Learned estimates of DFT results for materials that may not exist (not first-principles results).

amorphous Zr83Zn17 oxide | ML-DFT (r2SCAN) (remark: a learned potential made the glass) | static dielectric constant 23
melt-quenched amorphous Nb<sub>0.2</sub>Se<sub>0.26</sub>S<sub>0.54</sub> | ML-DFT (r2SCAN) (remark: a learned potential made the glass) | static dielectric constant 11
melt-quenched amorphous silicon calcium aluminum oxynitride (Ca/(Si+Ca+Al) = 0.34, Al/(Si+Ca+Al) = 0.08, N/(N+O) = 0.28) | ML-DFT (r2SCAN) (remark: a learned potential made the glass) | static dielectric constant 9
melt-quenched amorphous Ge<sub>0.35</sub>As<sub>0.37</sub>Te<sub>0.28</sub> | ML-DFT (r2SCAN) (remark: a learned potential made the glass) | static dielectric constant 24
melt-quenched amorphous Ta<sub>0.84</sub>Zn<sub>0.16</sub>O<sub>2.26</sub> | ML-DFT (r2SCAN) (remark: a learned potential made the glass) | static dielectric constant 19
melt-quenched amorphous Si<sub>0.81</sub>B<sub>0.13</sub>Ti<sub>0.06</sub>O<sub>1.94</sub> | ML-DFT (r2SCAN) (remark: a learned potential made the glass) | static dielectric constant 3.9
melt-quenched amorphous germanium yttrium oxynitride (Y/(Ge+Y) = 0.08, N/(N+O) = 0.63) | ML-DFT (r2SCAN) (remark: a learned potential made the glass) | static dielectric constant 12
melt-quenched amorphous Ge<sub>0.43</sub>Sb<sub>0.32</sub>Te<sub>0.2</sub>Se<sub>0.05</sub> | ML-DFT (r2SCAN) (remark: a learned potential made the glass) | static dielectric constant 34